Estimates, from a fitted model

For each compound: ML-estimated energy gap [electron volts]; ML-estimated linear expansion coefficient [ppm/K]; ML-estimated characteristic Debye temperature [kelvin]; ML-estimated volume per atom [Å³]
P-62m Ba4Mg3F14 9.6 19.1 344 14.7
As3CN4Cl7 4.0 32.2 164 23
Hf2MgSc2Se8 1.2 10.8 239 24
Nd2GeS5 2.4 11.8 296 22
LiYb0.25Eu0.75O2 3.7 12.4 402 12.2
SnS0.69Se0.31 1.0 15.4 210 25
Nd2HfS4.9O0.1 1.6 12.8 290 21
RbGaS3 2.8 22.5 204 27
Nd3Si1.8Ge0.2S8I 2.8 12.7 264 24
BaNa2Nb4O12 3.4 10.7 449 13.3
SmAgS2 2.2 13.4 242 22
HfCoSb0.4P0.6 1.0 8.1 377 16.0
KLiFe4P4O11 3.0 12.3 444 12.7
Pc SnCr4Se7 0.78 10.0 250 21
RbAlRe3O8 1.1 8.5 377 12.7
CaAs2O4 4.1 16.9 315 15.6
Sc2Se3 1.5 12.2 297 24
K3AsP3S9 2.4 29.4 202 26
TlAsTb2S6 2.0 13.6 230 24
RbGe2P3 1.4 16.3 280 25
K5Yb3Pr2Te4S6 2.0 17.6 204 30
K2NaScI6 2.8 33.3 130 40
Cs3RuF6 2.3 24.8 187 21
RbEuAsSe4 1.2 23.1 151 30